Estimates, from a fitted model

# ML-estimated optical dielectric constant; ML-estimated bulk modulus [gigapascals]
AlNaS2 | 3.83 34.1
BaAl2P2S7 | 4.67 27.3
Cs4Au6Te0.05S4.95 | 4.42 15.1
Ga0.36In0.64P | 9.2 75
As13Cs3Mg14Si2 | 7.2 37.1
CoF6Sc | 2.26 14.7
Gd2Mo2O13Zr3 | 5.1 164
Sm2BaO4 | 4.14 110
P0.98N0.02 | 9.4 24.6
Cl4S | 3.73 7.4
FeGe2O7Sc | 3.76 135
CaFeGaO4 | 3.88 120
Ru0.9Co0.1O2 | 13.6 267
GaMg2N3Sr | 5.0 107
Al2O7SrY2 | 3.73 176
Pb1.83Mg0.1Nb1.9O6.39 | 5.8 90